Machine-learning estimates, not calculations

{"formula": "hexagonal La2O3", "sg": "P-3m1", "case": "Cl replacing an O atom paired with S at an O site", "xc": "estimated HSE06", "Fermi-level-dependent binding energy at mid-gap [eV]": 0.29}
{"formula": "ZnTe", "sg": "F-43m", "case": "magnesium at a zinc site beside lithium on the zinc site", "xc": "ML-estimated HSE06", "pair binding energy at total charge 0 [eV]": 0.04}
{"formula": "wurtzite GaN", "sg": "P63mc", "case": "Na interstitial paired with B on the Ga sublattice at nearest-neighbour distance", "xc": "ML-HSE06", "energy gain upon B_Ga(0) + Na_i(+1) → B_Ga–Na_i(+1) [eV]": 0.26}
{"formula": "MgO", "sg": "Fm-3m", "case": "first-neighbour pair formed by the Sc_Mg substitutional defect and C occupying one O site", "xc": "ML-predicted HSE06", "energy lowering upon pairing, C_O(+4) + Sc_Mg(+1) → C_O–Sc_Mg(+5) [eV]": -1.77}
{"formula": "silicon", "case": "complex of the F_i defect and the Sc-on-Si substitution at nearest-neighbour separation", "xc": "ML-HSE06", "neutral-state association energy [eV]": 2.2}
{"formula": "wurtzite AlN", "sg": "P63mc", "case": "Na_Al-Zn_Al complex", "xc": "ML-predicted HSE06", "binding energy of the complex formed via Na_Al(0) + Zn_Al(-1) → Na_Al–Zn_Al(-1) [eV]": 0.4}
{"formula": "θ-Al2O3", "sg": "C2/m", "case": "Si-on-Al substitution adjacent to W at a site normally held by Al", "xc": "surrogate HSE06", "complex binding energy for total charge -1 [eV]": 1.04}
{"formula": "rhombohedral LaAlO3", "case": "Na_Al-H_i complex", "xc": "ML-HSE06", "association energy for Na_Al(+1) + H_i(+1) → Na_Al–H_i(+2) [eV]": 0.48}